Estimates, from a fitted model

For each compound: ML-estimated band gap [eV]; ML-estimated high-frequency dielectric constant; ML-estimated bulk modulus [GPa]; ML-estimated thermal expansion coefficient α [10⁻⁶ K⁻¹]
La0.98Ce0.02P3O9: 7.99, 2.62, 67, 9.0
K1.9Rb0.1NaSb: 1.03, 6.1, 16.6, 33.7
Ta2NiS6: 0.56, 18.9, 53, 12.9
Sr2ZrF8: 8.08, 2.27, 63, 16.5
Sr2SbN3: 1.82, 5.5, 84, 11.3
RbCr0.01Lu0.99S2: 3.82, 4.56, 50.1, 14.8
Rb6BCN3F4: 4.11, 2.30, 26.4, 28.3
K2SnWO6: 3.39, 3.99, 140, 9.5
Ce15C8N25: 3.13, 5.6, 113, 10.2
ScMn0.6Zn1.4SbO6: 2.88, 3.86, 173, 7.9
Ca0.96Sr0.04MgO2: 6.76, 3.27, 128, 12.0
Cs2Hg3Cl0.4Br7.6: 3.03, 3.53, 14.4, 34.6
ZnS0.7Se0.3: 3.19, 5.4, 74, 7.5
Cs6Ge3NF15: 6.17, 2.01, 20.7, 28.7
NaSm0.6Y0.4P4O12: 7.43, 2.56, 57, 13.6
Al2TlFeO6: 2.41, 4.45, 184, 6.7